Estimates for ideal, clean interfaces

formula; theory; remark; interface separation energy [J m⁻²]
cubic NbC(100)/cubic ZrC(100) interface; estimated r2SCAN+rVV10; -; 1.76
Pnma HfSi(110) on Pnma Ba3GeO(010); estimated r2SCAN+rVV10; this method failed a lab check: work of separation; 1.57